Estimated by a model fitted to DFT

We ran ML-predicted HSE06 on Cu migration by the vacancy mechanism in SiC (P63mc) (4H, on Si's site, paired with a vacancy of Si, charge +1) and found that its kinetic barrier to long-range diffusion is 4.39 eV.
When Co on Si moving with a neighbouring V_Si in NiSi2 (fluorite-type) is calculated with ML-r2SCAN, the energy barrier for diffusion (excluding formation) is 1.9 eV.
When the +3 state of interstitially diffusing Au in Al2O3 (R-3c) (corundum) is calculated with estimated r2SCAN, the migration barrier is 2.8 eV.
We ran estimated HSE06 on Ge_int in charge state +2 in Y3Al5O12 (Ia-3d) (garnet) and found that its migration energy is 1.03 eV.
We ran ML-r2SCAN on the Nb_C–V_C complex in TaC (rock-salt) and found that its migration barrier is 4.11 eV.
When interstitial vanadium diffusion in wurtzite BeO (P6₃mc) (q = +3) is calculated with ML-predicted HSE06 hybrid DFT, the migration barrier is 2.01 eV.
When Mo on Ca moving with a neighbouring V_Ca with charge +2 in CaF2 (Fm-3m) (fluorite-type) is calculated with estimated r2SCAN, the diffusion barrier is 2.72 eV.
We ran ML-predicted r2SCAN on Br_O with a neighbouring V_O in the +1 charge state in rutile TiO2 and found that its long-range migration barrier is 2.5 eV.
We ran ML-r2SCAN on interstitial N diffusion in InP (F-43m) (zinc-blende, charge +2) and found that its migration barrier is 1.49 eV.
When the +2 state of interstitially diffusing Ta in WS2 (P63/mmc) (bulk 2H) is calculated with ML-HSE06, the hopping barrier for long-range diffusion is 1.5 eV.
We ran surrogate r2SCAN on the interstitial Cr atom [+2] in litharge-type SnO and found that its energy barrier for diffusion (excluding formation) is 0.72 eV.
When diffusing Ru interstitials in charge state +2 in ZrO2 (tetragonal) is calculated with surrogate r2SCAN, the rate-limiting migration barrier is 2.75 eV.
We ran estimated r2SCAN on Zr interstitial in charge state +4 in Si3N4 (β-phase) and found that its energy barrier for diffusion (excluding formation) is 0.78 eV.
When Ru_int with charge +1 in Cu2O (cuprite) is calculated with ML-r2SCAN, the long-range migration barrier is 1.01 eV.
When B_Ga + V_Ga complex carrying total charge -3 in GaP (F-43m) (zinc-blende) is calculated with ML-r2SCAN, the hopping barrier for long-range diffusion is 2.33 eV.
We ran ML-predicted r2SCAN on F interstitial with charge +1 in zinc-blende ZnTe and found that its long-range migration barrier is 0.74 eV.